Predictions of a model fitted to DFT for materials that may not exist (not calculations).

BiOF (001) (P4/nmm) covered by InTe (100) (Fm-3m) was studied in ML-r2SCAN+rVV10 (remark: this method failed a lab check), where its work of separation equals 0.35 J/m².
H<sub>34</sub>C<sub>32</sub>ClO<sub>2</sub>F (P1) was studied in ML-r2SCAN+rVV10, where its shear modulus equals 4.9 GPa.
Ni on Al's site in Al5C3N (P63/mmc) was studied in ML-hybrid DFT (HSE06) (remark: further charges may be stable), where its transition level above valence band (0/-1) equals 0.47 eV.
A (11-20)-oriented surface of SnPt (P6<sub>3</sub>/mmc) was studied in ML-BEEF-vdW, on RPBE's structures, where its adsorption energy of O by BEEF-vdW equals 1.21 eV.
Within ML-hybrid DFT (HSE06), CaNiAuTaO6 (Pc) is found to have an electronic permittivity of 5.04.
Within ML-DFT (r2SCAN), LaMg2Mn6 (Immm) is found to have an energy of formation of 0.08 eV per atom.
Within ML-DFT (r2SCAN), Al3In4GaP8 (P-4m2) is found to have a mean lattice thermal conductivity with one isotope of each element at 300 K by the Boltzmann equation in r2SCAN of 31.8 W/(m K).
The (10-17) surface of Sc2Ga2N (R-3m) was studied in ML-RPBE, where its adsorption energy of O by RPBE equals -1.71 eV.
Within ML-DFT (r2SCAN), Zn<sub>4</sub>Cu<sub>4</sub>Fe (I4/mmm) is found to have a bulk modulus of 135 GPa.
Within ML-r2SCAN+D3, amorphous Al14As9Te77 (remark: a learned potential made the glass) is found to have a formation energy of -0.04 eV/atom.
Within ML-HSE06 on a learned potential's paths, bismuth interstitial migration in BiYSrBaO<sub>6</sub> (P222) (ion charge: 2, path: the easiest) is found to have a migration barrier of 0.79 eV.
The neutral point defect V<sub>S</sub> in Al<sub>2</sub>SrTe<sub>2</sub>SeS (R3m) (sulfur-rich environment) was studied in ML-DFT (r2SCAN), where its defect formation energy equals 3.62 eV.
Within ML-DFT (r2SCAN), Ta4VSe4 (P2/m) is found to have a shear modulus of 47.5 GPa.
Within ML-r2SCAN with HSE06 band edges, C on As's site in As4O8 (C2/c) (in the growth that favours it most) (remark: further charges may be stable) is found to have a formation energy with Fermi level in mid gap of 2.78 eV.
Within ML-r2SCAN+rVV10, ZrTiSe2O2 (Iba2) is found to have a mean lattice thermal conductivity with one isotope of each element at 300 K by the Boltzmann equation in r2SCAN of 6.1 W/(m K).
Si/Si0.59375Ge0.40625 on GaAs(001) was studied in ML-HSE06+SOC (remark: this method failed a lab check), where its electron barrier from the first layer into the second equals 0.34 eV.
Within ML-r2SCAN+rVV10, CoAl(110) on Pt2Si(101) (ThH2 structure) (remark: this method failed a lab check) is found to have a work of separation of 3.14 J/m².
Within ML-DFT (r2SCAN), a (100)-oriented surface of CaCs<sub>2</sub>GeO<sub>4</sub> (I-4) is found to have a surface energy of 0.64 J/m².
Ti<sub>2</sub>LaBa<sub>2</sub>O<sub>7</sub> (I4/mmm) was studied in ML-r2SCAN+U, where its energy of formation equals -3.43 eV per atom.
TaV<sub>2</sub> on a Si (100) substrate, with Be segregated at the interface was studied in ML-DFT (r2SCAN), where its interface energy equals 0.20 J/m².
RbCeZnS3 (Cmcm, No. 63) was studied in ML-r2SCANh, where its energy of formation equals -1.80 eV per atom.
Within ML-r2SCAN with HSE06's shift, Al–Si–Sr–O glass (18.7 at.% Al, 11.1 at.% Si, 9.9 at.% Sr and 60.2 at.% O) (remark: a learned potential made the glass; this method failed a lab check) is found to have a predicted Tauc gap of 5.89 eV.
WO<sub>3</sub> (010) covered by Sn (100) was studied in ML-r2SCAN+rVV10 with HSE06 band edges, where its electron barrier equals 0.01 eV.
Within ML-DD-RSH-CAM, the point defect V<sub>P</sub> in ordered In<sub>0.25</sub>Al<sub>0.75</sub>P (P-43m) (remark: further charges may be stable) is found to have a transition level above valence band (+1/0) of 1.75 eV.